Predictions of a model fitted to DFT for known or invented materials.

Q: What does ML-HSE06 give for a F dopant on an O site (F_O) in monoclinic VAgO2 [C2/m] (remark: further charges may be stable)?
A: The (0/1+) level's depth below the conduction band minimum is 0.6 eV.

Task: estimate the ML-r²SCAN result for trigonal Rh3Ti21Ca8Ba8 [P-3m1].
Answer: cohesive energy Ec 3.7 eV per atom